Estimates, from a fitted model

Columns: ML-estimated band gap [electronvolts]; ML-estimated incompressibility [gigapascals]; ML-estimated optical dielectric constant; ML-estimated thermal conductivity λ [W/mK]; ML-estimated highest zone-center phonon frequency [wavenumbers]
La2SiS1.6O2.4Se (Pbcm), 3.0, 90, 5.3, 2.15, 790
SnO0.8Ge0.2, 1.2, 43, 9, 2.63, 550
Ti2Gd2Se2O5, 1.2, 110, 6.7, 2.44, 640
CsMn0.96Mg0.04Sb, 0.8, 20, 9, 2.11, 230
Li2Al2SiSe6 (Cc), 3.6, 33, 5.0, 1.77, 490
ZnGa2TeS3, 2.9, 49, 6.1, 2.91, 360